ML-r2SCAN predicts that triclinic V₂Si₄O₁₁ [P1̄] has an average linear thermal expansion coefficient at 300 K of 4.8 10⁻⁶/K.
ML-r2SCAN+rVV10 predicts that Im-3m Li(110) on R-3c Al2O3(0001) (remark: this method failed a lab check) has a work of interfacial separation of 1.96 J/m2.
ML-r2SCAN predicts that rhombohedral GaIn₂Pd₅ [R3̄m] has a ΔEf of -0.56 eV/atom.
ML-HSE06 + spin-orbit coupling predicts that a Cd₀.₃₁₂₅Zn₀.₆₈₇₅Se/Al₀.₄₃₇₅In₀.₅₆₂₅As heterostructure on GaAs(001) (remark: this method failed a lab check) has a VBM of Zn₀.₆₈₇₅Cd₀.₃₁₂₅Se relative to In₀.₅₆₂₅Al₀.₄₃₇₅As of -0.75 eV.
ML-r2SCAN predicts that Rh3C2O [C2/m] has an electron-phonon resistivity at 300 K of 29.9 uOhm cm.
ML-r2SCAN with HSE06 band edges predicts that a Li substitutional on Zn in tetragonal ZnBeSi₂P₄ [I4̄] (under the most favorable growth conditions for the defect) (remark: further charges may be stable) has a formation energy (EF = Eg/2) of 0.58 eV.
ML-r2SCAN gives tetragonal MgLi₂F₄ [I4/mmm] a ΔEf of -3.40 eV/atom.
ML-r2SCAN gives Cs3Hf3AlIn2Se4S8 [P1] (remark: without LO-TO splitting) a top zone-centre optical mode of 424 cm⁻¹.